Within ML-HSE06 hybrid DFT, orthorhombic BaAl2Te2S2 (Cccm) is found to have an index of refraction (n) of 2.23. Im-3m K(110) on Fm-3m SrS(100) was studied in ML-r2SCAN+rVV10 with HSE06 band edges (remark: this method failed a lab check), where its Schottky barrier Φp equals 3.17 eV.